Crystal & Symmetry & Theory & Interband ε2 (0.5 eV) \\
\hline
SrCu10Sb2Pd2Au2 & R-3m & ML-r²SCAN+rVV10 & 88 \\
NdMgZnAu2 & I-4m2 & ML-r2SCAN & 74 \\
Ba8Sr4Mg9Pd6 & C2/m & ML-r2SCAN & 76 \\
La5MgAl10Pd6Rh & P3m1 & ML-r2SCAN & 78 \\
Mg6Sc5Ge & P1 & ML-r2SCAN & 77 \\
Nd3Cr2Sn7 & Cmmm & ML-r2SCAN & 65 \\
Hf4SiC2P & Cmmm & ML-r2SCAN & 39.4 \\
LaMgGa2Al & I-4m2 & ML-r2SCAN & 54 \\
Sr2Pt3CoGa4 & P-4m2 & ML-r2SCAN & 76 \\
Ir2NiRh & P4mm & ML-r2SCAN & 217 \\
Cu3Au4Sn & I4/mmm & ML-r2SCAN & 91 \\
Ti3Co2Ge3 & Cmcm & ML-r2SCAN & 54 \\